Estimates from a network trained on simulations (not first-principles results).

At the ML-r2SCAN+D3 level, amorphous Se-Ge-Al-Sb (35 at.% Ge, 14 at.% Al and 12 at.% Sb, balance Se) (remark: a learned potential made the glass) shows a predicted gap without tail states of 1.47 eV.

According to ML-HSE06, amorphous Te-As (49 at.% As, balance Te) (remark: a learned potential made the glass) has a predicted gap without tail states of 1.35 eV.

According to ML-HSE06, amorphous Y24.6Si14Ti2.5O37.1N21.8 (remark: a learned potential made the glass) has a predicted band gap including tail states of 3.69 eV.

According to ML-r2SCAN+D3, amorphous Te-S-As (44 at.% S and 9 at.% As, balance Te) (remark: a learned potential made the glass) has a predicted gap without tail states of 1.10 eV.

At the ML-r2SCAN+D3 level, amorphous Ge-Se-Sb (42 at.% Se and 14 at.% Sb, balance Ge) (remark: a learned potential made the glass) shows a predicted gap without tail states of 1.24 eV.

According to ML-HSE06, amorphous Si-Y-Ti-O (cation ratio Si:Y:Ti = 80:12:8) (remark: a learned potential made the glass) has a predicted band gap including tail states of 5.00 eV.

At the ML-HSE06 level, amorphous La-Si-Y-Al-O (cation ratio La:Si:Y:Al = 58:18:12:12) (remark: a learned potential made the glass) shows a predicted band gap including tail states of 5.24 eV.

At the ML-HSE06 level, amorphous As66Mg30Al4 oxide (remark: a learned potential made the glass) shows a predicted band gap including tail states of 4.49 eV.